Neural-network predictions for real and hypothetical materials (not calculations):

KCe2Se3 (potassium cerium selenide) in P63/mmc, no. 194
functional: ML-r2SCAN+rVV10
modulus of rigidity (G): 24.5 GPa

La-Mn-Pt-Zn compound La4MnPtZn2 in P2/m, no. 10
functional: ML-r2SCAN meta-GGA
unscreened plasma frequency: 2.61 eV

Zr2O9N2 in C2/m, no. 12
functional: ML-r2SCAN+rVV10
B_0: 40.5 GPa

VO4BClH in P-1, no. 2, (10-1)-oriented surface
functional: ML-r2SCAN+U+rVV10
IP: 7.63 eV

CaY2Se4 (calcium yttrium selenide) in Imma, no. 74, vacant calcium site
functional: ML-HSE06 hybrid DFT
remark: further charges may be stable
(0/−) CTL above the VBM: 0.41 eV

Ba2Os3O8 (barium osmium oxide) in C2/m, no. 12, (100)-oriented surface
functional: ML-r2SCAN meta-GGA
IP: 1.37 eV

SrZrO3 (strontium zirconium oxide) in P-1, no. 2, aluminum at the oxygen position
functional: ML-HSE06 hybrid DFT
remark: further charges may be stable
(0/−) CTL above the VBM: 4.30 eV

SrAl3O7 (strontium aluminum oxide) in Pmmn, no. 59, (001)-oriented surface
functional: ML-r2SCAN+U
IP: 5.35 eV

Ba-La-Rh compound BaLa2Rh in R3m, no. 160, (10-14)-oriented surface
functional: ML-r2SCAN meta-GGA
ΔE_ads(H2O) at the r²SCAN level: -0.76 eV

ZnSe/In0.125Al0.875As on Zn0.25Mg0.75S(110)
functional: ML-HSE06 + SOC
remark: this method failed a lab check
valence band offset ΔE_v (positive if lower in the second layer): -0.67 eV

a-La0.32Ta0.29Zr0.26P0.13O2.05
functional: ML-r2SCAN with HSE06's shift
remark: a learned potential made the glass; this method failed a lab check
estimated optical band gap E_g from the Tauc plot: 5.13 eV

Co-Ni-Ir compound Co2NiIr in Cmcm, no. 63
functional: ML-r2SCAN meta-GGA
estimated bandgap energy: 0.00 eV

Hf-Ti-In-Co compound Hf11Ti2In2Co3 in P4/mcc, no. 124
functional: ML-r2SCAN meta-GGA
modulus of rigidity (G): 48.5 GPa

CoSi(110) [P213]/AlInAs2(100) [P-4m2] [zincblende (110)] interface
functional: ML-r2SCAN+rVV10
remark: this method failed a lab check
W_sep: 1.50 J m⁻²

SnPbWO6 in P-31c, O migration by the vacancy mechanism, charge: -2, path: the easiest
functional: ML-HSE06 on a learned potential's paths
migration energy barrier: 1.05 eV

fcc Cu, single rhodium impurity atom
functional: ML-r2SCAN meta-GGA
enthalpy of dissolution of the solute from its elemental form: 0.00 eV

Li6HfCr3F23 (lithium hafnium chromium fluoride) in P63, no. 173
functional: ML-r2SCAN+U+rVV10
remark: without LO-TO splitting
highest phonon wavenumber at q = 0 (without LO–TO splitting): 718 cm-1

amorphous Ge36As15Te49
functional: ML-r2SCAN with HSE06's shift
remark: a learned potential made the glass; this method failed a lab check
estimated optical band gap E_g from the Tauc plot: 0.48 eV

MgTe (magnesium telluride) in F-43m, no. 216, iridium at the tellurium position, optimal growth conditions for forming the defect
functional: ML-r2SCAN+rVV10 with HSE06 band edges
remark: further charges may be stable
formation energy with the Fermi level at midgap: 2.75 eV

ScWMn2 in Fm-3m
functional: ML-HSE06 hybrid DFT
estimated bandgap energy: 0.00 eV

In(110) [I4/mmm]/ZrCoBi(110) [F-43m] stack
functional: ML-r2SCAN+rVV10 with HSE06 band edges
remark: this method failed a lab check
electron Schottky barrier: 0.55 eV

TlZr3Te2 (thallium zirconium telluride) in P4/mmm, no. 123, (001)-oriented surface
functional: an ML model of the study of adsorption in HSE06+D4 (starting from r2SCAN's structures)
ΔE_ads(HCOO) at the HSE06-D4 level: -1.94 eV

Ra2AuAs (radium gold arsenide) in Fm-3m, no. 225
functional: ML-r2SCAN+rVV10
E_form: -1.02 eV/atom

C(0001) [P63/mmc]/BaSe3(100) [P-421m] stack
functional: ML-r2SCAN+rVV10 with HSE06 band edges
remark: this method failed a lab check
electron Schottky barrier: 0.45 eV

Ga11CrMo12O48 in Cmmm
functional: ML-r2SCAN+U
estimated bandgap energy: 1.47 eV

Lu2Ag3Sn in Cm
functional: ML-r2SCAN meta-GGA
estimated bandgap energy: 0.00 eV

La3In on Si(110), with segregated Ca
functional: ML-r2SCAN meta-GGA
γ_int: -0.87 J m⁻²

a-Te0.87Ag0.09Se0.04
functional: ML-r2SCAN+rVV10
remark: a learned potential made the glass
gravimetric density: 6.12 g/cc

Al2GeO4F2 in Pnma, N on O's site, in the growth that favours it most
functional: ML-r2SCAN with HSE06 band edges
remark: further charges may be stable
formation energy with the Fermi level at midgap: 2.90 eV

FeBaBP2O9 in P-1, no. 2, (010)-oriented surface, from the bulk band edges
functional: ML-r2SCAN meta-GGA
IP: 7.38 eV

SrTe(100) [Fm-3m]/Ba3GeO(010) [Pnma] interface
functional: ML-r2SCAN+rVV10
remark: this method failed a lab check
W_sep: 0.62 J m⁻²

Er3NiGaS7 (erbium nickel gallium sulfide) in P63, no. 173
functional: ML-r2SCAN and HSE06
static dielectric constant ε_0: 14.6